Machine-learning estimates, not calculations

* FePt(001)/Lu$_{2}$Ti$_{2}$O$_{7}$(100) stack: surrogate r2SCAN+rVV10 (remark: this method failed a lab check: work of separation) work of separation W$_{sep}$ 1.7 J m-2
* I4/mmm HfH2(101) on P63/mmc Sm(0001): surrogate r2SCAN+rVV10 work of separation W$_{sep}$ 2.1 J m-2
* Sn(110)/Xe(111) stack: surrogate r2SCAN+rVV10 (remark: this method failed a lab check: work of separation) work of separation W$_{sep}$ 0.2 J m-2
* OsAl$_{2}$(001)/RbHoSe$_{2}$(11$\bar{2}$0) stack: surrogate r2SCAN+rVV10 work of separation W$_{sep}$ 1 J m-2
* Nb$_{3}$Si$_{2}$(110)/LaPt$_{2}$(110) stack: surrogate r2SCAN+rVV10 work of separation W$_{sep}$ 3.9 J m-2
* P63/mmc Mo2GaC(0001) on C2/m As2Te3(100): surrogate r2SCAN+rVV10 (remark: this method failed a lab check: work of separation) work of separation W$_{sep}$ 3.2 J m-2
* TaRu(101)/NbSb$_{2}$(001) stack: surrogate r2SCAN+rVV10 work of separation W$_{sep}$ 3.6 J m-2
* C2/m Ga2O3(100) on F-43m BeTe(110): surrogate r2SCAN+rVV10 work of separation W$_{sep}$ 0.3 J m-2
* TaAs$_{2}$(10$\bar{1}$)/fcc Co(111) stack: surrogate r2SCAN+rVV10 work of separation W$_{sep}$ 2.5 J m-2
* Pm-3m K3AuO(100) on R-3c Cr2O3(01-12): surrogate r2SCAN+rVV10 work of separation W$_{sep}$ 0.8 J m-2
* CuBS$_{2}$(101)/cubic C(111) stack: surrogate r2SCAN+rVV10 work of separation W$_{sep}$ 2.5 J m-2
* ScSb(100)/TiSb$_{2}$(110) stack: surrogate r2SCAN+rVV10 work of separation W$_{sep}$ 1 J m-2
* CoAl(110)/SrIn$_{2}$P$_{2}$(0001) stack: surrogate r2SCAN+rVV10 (remark: this method failed a lab check: work of separation) work of separation W$_{sep}$ 2.3 J m-2
* TmAu(110)/CdCl$_{2}$(0001) stack: surrogate r2SCAN+rVV10 (remark: this method failed a lab check: work of separation) work of separation W$_{sep}$ 0.8 J m-2
* NdSb(100)/K$_{2}$MgH$_{4}$(001) stack: surrogate r2SCAN+rVV10 (remark: this method failed a lab check: work of separation) work of separation W$_{sep}$ 0.3 J m-2
* Fm-3m Rh(100) on Im-3m Fe(110): surrogate r2SCAN+rVV10 work of separation W$_{sep}$ 5.3 J m-2
* AgYTe$_{2}$(100)/MoSe$_{2}$(0001) stack: surrogate r2SCAN+rVV10 work of separation W$_{sep}$ 0.2 J m-2
* NdCd(110)/YIr$_{2}$(100) stack: surrogate r2SCAN+rVV10 work of separation W$_{sep}$ 3.1 J m-2
* Mo(110)/Ti$_{3}$Al(10$\bar{1}$0) stack: surrogate r2SCAN+rVV10 work of separation W$_{sep}$ 4.6 J m-2
* Pm-3m VTc(100) on R-3m Bi2Te3(0001): surrogate r2SCAN+rVV10 (remark: this method failed a lab check: work of separation) work of separation W$_{sep}$ 2.3 J m-2
* HgIn(10$\bar{1}$4)/AlN(0001)B stack: surrogate r2SCAN+rVV10 (remark: this method failed a lab check: work of separation) work of separation W$_{sep}$ 1.4 J m-2
* Ce(111)/B-ended YB$_{2}$(0001) (aluminium diboride structure): surrogate r2SCAN+rVV10 (remark: this method has passed no lab check, and failed one on pairs that react) work of separation W$_{sep}$ 5.7 J m-2
* hexagonal Co(10$\bar{1}$1)/V$_{3}$Sn(100) stack: surrogate r2SCAN+rVV10 work of separation W$_{sep}$ 4 J m-2
* P63/mmc Zr(10-11) on I-42d AgGaTe2(101): surrogate r2SCAN+rVV10 (remark: this method failed a lab check: work of separation) work of separation W$_{sep}$ 2.4 J m-2
* Pm-3n Nb3Au(111) on Fm-3m Ag(111): surrogate r2SCAN+rVV10 work of separation W$_{sep}$ 2.6 J m-2
* Fddd TiGe2(010) on I4/mmm MoSi2(110): surrogate r2SCAN+rVV10 work of separation W$_{sep}$ 2.5 J m-2
* Pm-3m TiIr3(100) on P6/mmm TaB2(10-11): surrogate r2SCAN+rVV10 work of separation W$_{sep}$ 4.6 J m-2
* Ru(0001)/KMgF$_{3}$(110) (cubic perovskite structure): surrogate r2SCAN+rVV10 (remark: this method failed a lab check: a work of adhesion's change between two substrates) work of separation W$_{sep}$ 0.6 J m-2
* Ag$_{2}$BaSnS$_{4}$(001)/La$_{2}$SiO$_{5}$(100) stack: surrogate r2SCAN+rVV10 work of separation W$_{sep}$ 0.7 J m-2
* Cu3Au(111) on SnO2(110) (rutile structure): surrogate r2SCAN+rVV10 (remark: this method failed a lab check: a work of adhesion's change between two substrates) work of separation W$_{sep}$ 1.6 J m-2
* P6/mmm SrAg5(0001) on Pm-3m NbO(100): surrogate r2SCAN+rVV10 work of separation W$_{sep}$ 2.2 J m-2
* Fm-3m TaC(100) on P212121 Ag2SiO3(001): surrogate r2SCAN+rVV10 (remark: this method failed a lab check: work of separation) work of separation W$_{sep}$ 1.8 J m-2